Predictions of a model fitted to DFT:

We ran ML-HSE06 on Fr8HBr4Cl3 in C2/m and found that its estimated E_gap is 3.82 eV.
When the copper magnesium oxide Cu2MgO4 in P2/c is calculated with ML-DD-r²SCANH, the estimated E_gap is 1.95 eV.
When the zinc gallium tin antimonide ZnGaSnSb3 in P2221 is calculated with ML-HSE06, the estimated E_gap is 0.50 eV.
When VOF3 in Pmn21 is calculated with ML-DD-r²SCANH with spin-orbit coupling, the estimated E_gap is 7.39 eV.
We ran ML-HSE06 on the silver niobium oxide Ag2NbO3 in P31m and found that its estimated E_gap is 0.00 eV.
When H19C10S10Br in P1 is calculated with ML-HSE06, the estimated E_gap is 3.35 eV.
When CaTiSiO5 in P-1 is calculated with ML-DD-RSH-CAM with spin-orbit coupling, the estimated E_gap is 6.29 eV.
We ran ML-HSEsol on the cesium silver sulfide CsAgS in Cmcm and found that its estimated E_gap is 3.03 eV.
When Ba3Ti12GeW4O41 in P-1 is calculated with ML-HSE06, the estimated E_gap is 4.03 eV.
We ran ML-GW (G₀W₀@HSE06) on PtSO4 in Im-3m and found that its estimated E_gap is 4.58 eV.
When Cs2HgSiO4 in I-42m is calculated with ML-HSE06, the estimated E_gap is 3.34 eV.
We ran ML-HSE06 on AcB3O6 in P3 and found that its estimated E_gap is 7.29 eV.